Machine-learning estimates for materials that may not exist (not calculations)

We ran ML-r²SCAN + SOC on P$_{3}$H$_{5}$I$_{13}$O$_{2}$ (C2/c) and found that its spin splitting of the conduction band is 0 meV.
We ran ML-r2SCAN meta-GGA on TaRhHg (Imm2) and found that its ρλ along the worst axis is 30 ×10⁻¹⁶ Ω m².
When Mg5Cu4Ga (P4/mmm) is calculated with ML-r2SCAN meta-GGA, the transverse sound velocity is 2.7 km s⁻¹.
When RbLiPaTe$_{3}$ (Cmcm) is calculated with ML-r²SCAN+rVV10 shifted to the HSE06 gap, the photon energy at which the direct absorption coefficient reaches 10 μm⁻¹ is 3.5 eV.